Estimates from a network trained on simulations for known or invented materials:

Calculations on amorphous Sn60In27Cu13 oxide with ML-r2SCAN+rVV10 (remark: a learned potential made the glass) yield an E_form of -1.7 eV/atom.

Calculations on amorphous hafnium silicon oxynitride (Hf0.53Si0.47O0.615N0.923) with ML-r2SCAN+rVV10 (remark: a learned potential made the glass) yield an E_form of -2.1 eV/atom.

Calculations on a-Zr0.34Hf0.31Al0.21Ti0.14Ox with ML-r2SCAN+rVV10 (remark: a learned potential made the glass) yield an E_form of -3.6 eV/atom.

Calculations on amorphous hafnium aluminum oxynitride (Hf0.79Al0.21O0.758N0.758) with ML-r2SCAN+rVV10 (remark: a learned potential made the glass) yield an E_form of -2.6 eV/atom.

Calculations on Ni–Ti–P metallic glass (40 at.% Ni, 28 at.% Ti and 32 at.% P) with ML-DFT-r2SCAN (remark: a learned potential made the glass) yield an E_form of -0.7 eV/atom.

Calculations on a-As–Te–S (8 at.% As, 48 at.% Te and 44 at.% S) with ML-r2SCAN+rVV10 (remark: a learned potential made the glass) yield an E_form of 0.1 eV/atom.

Calculations on amorphous Ti58Ni42 with ML-DFT-r2SCAN (remark: a learned potential made the glass) yield an E_form of -0.2 eV/atom.

With ML-r2SCAN+rVV10, we obtain for amorphous Ge48Ni31Ta21 oxide (remark: a learned potential made the glass) an E_form of -2.1 eV/atom.

Calculations on amorphous Al67Si33 oxynitride with 43% N with ML-r2SCAN+rVV10 (remark: a learned potential made the glass) yield an E_form of -2.3 eV/atom.

Calculations on a-Si0.66Nb0.34Ox with ML-r2SCAN+rVV10 (remark: a learned potential made the glass) yield an E_form of -2.9 eV/atom.

Calculations on a-Si–N–O (55 at.% Si, 38 at.% N and 7 at.% O, ρ = 2.326 g/cm³) with ML-r2SCAN+rVV10 (remark: a learned potential made the glass) yield an E_form of -0.9 eV/atom.

With ML-r2SCAN+rVV10, we obtain for amorphous SiAlZrOxNy (Si:Al:Zr = 68:19:13, O:N = 79:21) (remark: a learned potential made the glass) an E_form of -2.6 eV/atom.

With ML-r2SCAN+rVV10, we obtain for amorphous Si51Al49 oxynitride with 18% N (remark: a learned potential made the glass) an E_form of -2.7 eV/atom.

Calculations on a-Si0.62Zn0.38Ox with ML-r2SCAN+rVV10 (remark: a learned potential made the glass) yield an E_form of -2.5 eV/atom.

Calculations on a-Zr0.53Si0.35Ga0.12Ox with ML-r2SCAN+rVV10 (remark: a learned potential made the glass) yield an E_form of -3.2 eV/atom.

Calculations on amorphous phosphorus oxynitride (PO1.438N0.708) with ML-r2SCAN+rVV10 (remark: a learned potential made the glass) yield an E_form of -1.8 eV/atom.

Calculations on a-GaAlOx (Ga:Al = 70:30) with ML-r2SCAN+rVV10 (remark: a learned potential made the glass) yield an E_form of -2.4 eV/atom.

Calculations on Ni–Si–B metallic glass (84 at.% Ni, 13 at.% Si and 3 at.% B, ρ = 2.921 g/cm³) with ML-r2SCAN+rVV10 (remark: a learned potential made the glass) yield an E_form of 0.1 eV/atom.

Calculations on a-Sn0.42B0.25Si0.18In0.15Ox with ML-r2SCAN+rVV10 (remark: a learned potential made the glass) yield an E_form of -2.1 eV/atom.

Calculations on a-Ag–Ge–Se–S (27 at.% Ag, 30 at.% Ge, 13 at.% Se and 30 at.% S) with ML-r2SCAN+rVV10 (remark: a learned potential made the glass) yield an E_form of -0.1 eV/atom.

Calculations on a-HfPOx (Hf:P = 81:19) with ML-r2SCAN+rVV10 (remark: a learned potential made the glass) yield an E_form of -3.5 eV/atom.

Calculations on amorphous lanthanum aluminum oxide (Al/(La+Al) = 0.21) with ML-r2SCAN+rVV10 (remark: a learned potential made the glass) yield an E_form of -3.6 eV/atom.

Calculations on amorphous Ge26S23Te35Se16 with ML-r2SCAN+rVV10 (remark: a learned potential made the glass) yield an E_form of -0.1 eV/atom.

Calculations on a-Ge–Si–Te (17 at.% Ge, 33 at.% Si and 50 at.% Te) with ML-r2SCAN+rVV10 (remark: a learned potential made the glass) yield an E_form of 0.1 eV/atom.